Machine-learning estimates for known or invented materials (not first-principles results)

At the ML-HSE level, InOPSe$_3$ (P1) shows an ε$_{inf}$ of 5.3.